Surrogate-model predictions

ML-predicted r2SCAN+rVV10 gives Pm-3m TmIn3(111) on top of P63/mmc LiO(0001) (remark: this method failed a lab check: work of separation) a work of separation of 3.7 J/m².
ML-predicted r2SCAN+rVV10 predicts that Pm-3m TmMg(100) on top of P6222 TaGe2(10-11) has a work of separation of 3.2 J/m².
ML-predicted r2SCAN+rVV10 gives Imm2 Cu2SnTe3(121) on top of Cmcm CaAg(001) a work of separation of 1.5 J/m².
ML-predicted r2SCAN+rVV10 gives Fm-3m Ag(111) on I-43m Pd16S7(110) a work of separation of 2.2 J/m².
ML-predicted r2SCAN+rVV10 predicts that R-3m SrCN2(01-12) on top of F-43m CdTe(110) has a work of separation of 0.4 J/m².
ML-predicted r2SCAN+rVV10 predicts that P4/mmm TiAlN2(110) [rock salt (100)] on top of Pmmn Cu3Sn(001) has a work of separation of 1.1 J/m².
ML-predicted r2SCAN+rVV10 predicts that R-3m B(01-12) on top of Pmc21 ScAlN2(010) [wurtzite (10-10)] has a work of separation of 3.1 J/m².
ML-predicted r2SCAN+rVV10 gives P63mc GaN(11-20) on top of Cmce BaSiN2(010) a work of separation of 0.6 J/m².
ML-predicted r2SCAN+rVV10 gives Pm-3m ScAl3(110) on top of P42/nmc HgI2(001) (remark: this method failed a lab check: work of separation) a work of separation of 1.4 J/m².
ML-predicted r2SCAN+rVV10 gives Pnma CsPbBr3(010) on R-3m KDyS2(10-14) a work of separation of 0.6 J/m².
ML-predicted r2SCAN+rVV10 gives Fm-3m Cu(100) on top of Fm-3m ScB12(110) a work of separation of 3.7 J/m².
ML-predicted r2SCAN+rVV10 gives I4/mcm Hf2Ge(101) on top of I-4 BPO4(100) (remark: this method failed a lab check: work of separation) a work of separation of 0.7 J/m².